Surrogate-model predictions

When the NbAu2 (10-10)/BaHBr (001) interface is calculated with ML-estimated r2SCAN+rVV10 (remark: this method failed a lab check: work of separation), the separation work is 1 J/m².
When the Ru2Si (100)/YGa2 (10-11) interface is calculated with ML-estimated r2SCAN+rVV10, the separation work is 3.51 J/m².
We ran ML-estimated r2SCAN+rVV10 on P4/mbm Mo3B2(201) on Pm-3m RuAl(110) and found that its separation work is 5.14 J/m².
We ran ML-estimated r2SCAN+rVV10 on P6/mmm ZrB2(10-11) on R-3m CuAlO2(11-20) (remark: this method failed a lab check: work of separation) and found that its separation work is 1.51 J/m².
When the Nb (110)/Y5Ge3 (0001) interface is calculated with ML-estimated r2SCAN+rVV10, the separation work is 2.83 J/m².
We ran ML-estimated r2SCAN+rVV10 on CoAl (110)/Ta2B (101) (remark: this method has passed no lab check, and failed one on pairs that react) and found that its ideal work of separation (W_sep) is 4.26 J/m².
We ran ML-estimated r2SCAN+rVV10 on P63/mmc ZrNi3(0001) on P63/mmc BN(0001) (remark: this method failed a lab check: work of separation) and found that its separation work is 0.55 J/m².
We ran ML-estimated r2SCAN+rVV10 on the V2Se9 (110)/Cu2ZnSnSe4 (001) interface and found that its separation work is 0.57 J/m².
We ran ML-estimated r2SCAN+rVV10 on the Al (110)/PtIn2 (111) interface and found that its separation work is 1.84 J/m².
When C2/m TaSb2(20-1) on Cmcm YGe3(021) is calculated with ML-estimated r2SCAN+rVV10, the separation work is 1.26 J/m².
When Cmcm Hf3AlN(001) on P63/mmc Lu(0001) is calculated with ML-estimated r2SCAN+rVV10, the separation work is 3 J/m².
We ran ML-estimated r2SCAN+rVV10 on the ScB2 (10-11)/KHoS2 (10-14) interface (remark: this method failed a lab check: work of separation) and found that its separation work is 1.2 J/m².
We ran ML-estimated r2SCAN+rVV10 on P63/mmc Hf(10-11) on P21/c Ba2Bi2O5(10-1) (remark: this method failed a lab check: work of separation) and found that its separation work is 2.88 J/m².
We ran ML-estimated r2SCAN+rVV10 on the B13C2 (0001)/Ba3V2O8 (0001) interface (remark: this method failed a lab check: work of separation) and found that its separation work is 1.71 J/m².
When Cmcm CrB(021) on Pmmn Cu3Al(100) is calculated with ML-estimated r2SCAN+rVV10, the separation work is 4.17 J/m².
When the Ca3SiO (100)/Cu3TaS4 (110) interface is calculated with ML-estimated r2SCAN+rVV10, the separation work is 1.48 J/m².
We ran ML-estimated r2SCAN+rVV10 on the PbS (100)/Te (10-10) interface and found that its separation work is 0.33 J/m².
We ran ML-estimated r2SCAN+rVV10 on the Hf3Al3C5 (0001)/CoPt (001) interface and found that its separation work is 3.65 J/m².
When the Co2FeAl (110)/SrNbO3 (100) interface is calculated with ML-estimated r2SCAN+rVV10, the separation work is 2.79 J/m².
When the MoGe2 (101)/tetragonal HfO2 (100) interface is calculated with ML-estimated r2SCAN+rVV10 (remark: this method failed a lab check: work of separation), the separation work is 1.53 J/m².
When the PbS (100)/RbAgO (110) interface is calculated with ML-estimated r2SCAN+rVV10, the separation work is 0.42 J/m².
When R-3m Pt2Te3(0001) on P4/mmm FeNi(001) is calculated with ML-estimated r2SCAN+rVV10, the separation work is 1.47 J/m².
We ran ML-estimated r2SCAN+rVV10 on the Gd2BiO2 (001)/TiAl (110) interface and found that its separation work is 2.97 J/m².
When the PtTe2 (0001)/AgCuS (001) interface is calculated with ML-estimated r2SCAN+rVV10 (remark: this method failed a lab check: work of separation), the separation work is 0.66 J/m².
When Co (0001)/WO3 (−101) is calculated with ML-estimated r2SCAN+rVV10 (remark: this method failed a lab check: a work of adhesion's change between two substrates), the ideal work of separation (W_sep) is 1.04 J/m².
We ran ML-estimated r2SCAN+rVV10 on the TiIr3 (110)/CuGaS2 (110) interface (remark: this method failed a lab check: work of separation) and found that its separation work is 2.66 J/m².
We ran ML-estimated r2SCAN+rVV10 on R-3m PdCoO2(01-12) on Pm-3m NdCd(110) and found that its separation work is 3.02 J/m².
We ran ML-estimated r2SCAN+rVV10 on I4/m Nb5Te4(110) on Cmcm HfSi2(001) and found that its separation work is 1.75 J/m².
When the tetragonal MoO2 (001)/Ga4GeO8 (001) interface is calculated with ML-estimated r2SCAN+rVV10 (remark: this method failed a lab check: work of separation), the separation work is 1.09 J/m².
When Cmce Bi2TeO6(010) on Fd-3m MgSc2S4(100) is calculated with ML-estimated r2SCAN+rVV10, the separation work is 1.62 J/m².
We ran ML-estimated r2SCAN+rVV10 on the V3Si (100)/ZrTe (11-20) interface and found that its separation work is 2.38 J/m².
When the BeO (0001)A/MgF2 (101) interface is calculated with ML-estimated r2SCAN+rVV10, the separation work is 1.27 J/m².